ML-r²SCAN with HSE06 band edges gives a Cl_O center in AgZnPO4 (space group P2_1/c) (at the defect's most favorable μ limit) (remark: further charges may be stable) a formation energy with Fermi level in mid gap of 2.28 eV.
ML-r²SCAN with HSE06 band edges predicts that a Ge_Se center in CuBSe2 (space group Pna2_1) (at the defect's most favorable μ limit) (remark: further charges may be stable) has a formation energy with Fermi level in mid gap of 1.60 eV.
ML-r²SCAN+rVV10 with HSE06 band edges predicts that a Sc_Ti center in SrSc2TiS6 (space group R-3) (at the defect's most favorable μ limit) (remark: further charges may be stable) has a formation energy with Fermi level in mid gap of 0.24 eV.
ML-r²SCAN+rVV10 with HSE06 band edges gives a V_Cs center in CsReBr4 (space group Pbca) (at the defect's most favorable μ limit) (remark: further charges may be stable) a formation energy with Fermi level in mid gap of 0.63 eV.
ML-r²SCAN+rVV10 with HSE06 band edges gives an I_S center in Cs2Te2S (space group P2_1) (at the defect's most favorable μ limit) (remark: further charges may be stable) a formation energy with Fermi level in mid gap of 1.08 eV.
an ML model of the study of a defect (r²SCAN+rVV10, against HSE06's band edges) predicts that a H_i center in CsSe (space group R-3m) (remark: further charges may be stable) has a defect's formation energy in mid-gap, under the growth that favours it of 0.67 eV.
ML-r²SCAN with HSE06 band edges gives a N_O center in TiO2 (space group Pbca) (at the defect's most favorable μ limit) (remark: further charges may be stable) a formation energy with Fermi level in mid gap of 2.13 eV.
ML-r²SCAN with HSE06 band edges gives a W_Ta center in Ta2Pt3Se8 (space group Pbam) (at the defect's most favorable μ limit) (remark: further charges may be stable) a formation energy with Fermi level in mid gap of 0.47 eV.
ML-r²SCAN with HSE06 band edges gives a H_i center in Ba2HfGeO6 (space group Fm-3m) (at the defect's most favorable μ limit) (remark: further charges may be stable) a formation energy with Fermi level in mid gap of 1.76 eV.
ML-r²SCAN with HSE06 band edges predicts that a V_O center in ordered Cd0.75Zn0.25O (space group P-43m) (at the defect's most favorable μ limit) (remark: further charges may be stable) has a formation energy with Fermi level in mid gap of -0.83 eV.
ML-r²SCAN with HSE06 band edges gives a Ge_Se center in Ba2B4Se13 (space group P2_1/c) (at the defect's most favorable μ limit) (remark: further charges may be stable) a formation energy with Fermi level in mid gap of 1.72 eV.
ML-r²SCAN with HSE06 band edges gives an O_S center in Cu2S (space group P4_32_12) (at the defect's most favorable μ limit) (remark: further charges may be stable) a formation energy with Fermi level in mid gap of 1.11 eV.